Estimated by a model fitted to DFT

film of Immm Nb3B4 (001) on Fm-3m NaI (100)
functional: ML-estimated r²SCAN+rVV10
remark: this method failed a lab check: work of separation
work of separation: 0.7 J/m²

P63/mmc La(0001) on P213 PtAl(111)
functional: ML-estimated r²SCAN+rVV10
work of separation: 3.6 J/m²

film of P-6m2 WC (10-10) on I-4 Ni3P (100)
functional: ML-estimated r²SCAN+rVV10
work of separation: 3.6 J/m²

Pm-3m CoAl(110) on I-4 ZnIn2Se4(100)
functional: ML-estimated r²SCAN+rVV10
remark: this method failed a lab check: work of separation
work of separation: 1.4 J/m²

film of P6_3/mmc Mg (10-10) on R-3m Pt2Te3 (0001)
functional: ML-estimated r²SCAN+rVV10
work of separation: 0.8 J/m²

film of P2_13 CoSi (110) on P4/mbm Mo3B2 (100)
functional: ML-estimated r²SCAN+rVV10
work of separation: 4.9 J/m²

film of Pnma NiGe (101) on Cmcm VB (010)
functional: ML-estimated r²SCAN+rVV10
work of separation: 4.4 J/m²

film of Im-3m Ta (100) on P4_2/mnm TiO2 (100)
functional: ML-estimated r²SCAN+rVV10
remark: this method failed a lab check: work of separation
work of separation: 2.5 J/m²

film of Cmmm BiTi8O7 (010) on P-3m1 TiS2 (0001)
functional: ML-estimated r²SCAN+rVV10
remark: this method failed a lab check: work of separation
work of separation: 1.2 J/m²

film of P6_3/mmc ZrNi3 (10-11) on C2/m NbAs2 (001)
functional: ML-estimated r²SCAN+rVV10
work of separation: 3.7 J/m²

film of P2_1/c LaTaO4 (100) on P-3m1 Sm2O2S (01-11)
functional: ML-estimated r²SCAN+rVV10
work of separation: 1.2 J/m²

film of Fm-3m Ir (111) on R-3m KPrTe2 (0001)
functional: ML-estimated r²SCAN+rVV10
remark: this method failed a lab check: work of separation
work of separation: 0.6 J/m²

film of Pm-3m ScPt3 (110) on Fm-3m InTe (111)
functional: ML-estimated r²SCAN+rVV10
work of separation: 2.9 J/m²

film of P-3m1 Nd2O3 (0001) on P-3m1 Ba5Nb4O15 (0001)
functional: ML-estimated r²SCAN+rVV10
work of separation: 0.8 J/m²

film of Pa-3 MgTe2 (100) on Fm-3m MnS (100)
functional: ML-estimated r²SCAN+rVV10
work of separation: 0.5 J/m²

film of F-43m GaAs (110) on Pnma NdScO3 (100)
functional: ML-estimated r²SCAN+rVV10
work of separation: 1.4 J/m²

film of Fm-3m Rh (111) on R-3c Al2O3 (01-12)
functional: ML-estimated r²SCAN+rVV10
remark: this method failed a lab check: work of separation
work of separation: 1.7 J/m²

Cmc21 BaMgF4(010) on I-4 ZnGa2Te4(100)
functional: ML-estimated r²SCAN+rVV10
work of separation: 0.2 J/m²

film of Fm-3m NdTe (100) on I-4 Ni3P (100)
functional: ML-estimated r²SCAN+rVV10
work of separation: 2.3 J/m²

Fm-3m ZrB12(111) on Pm-3m LuMg(111)
functional: ML-estimated r²SCAN+rVV10
work of separation: 5.1 J/m²

P21/m ZrTe3(10-1) on Fd-3m LaPt2(110)
functional: ML-estimated r²SCAN+rVV10
work of separation: 1.7 J/m²

film of Pm-3n W (110) on Pnma Pt3Ge2 (100)
functional: ML-estimated r²SCAN+rVV10
work of separation: 4.7 J/m²

film of I4/mcm Ta2Ni (110) on Pm-3m FeNi3 (111)
functional: ML-estimated r²SCAN+rVV10
work of separation: 5.3 J/m²

film of R-3m PdCoO2 (01-12) on C2/c BiO2 (111)
functional: ML-estimated r²SCAN+rVV10
remark: this method failed a lab check: work of separation
work of separation: 1.9 J/m²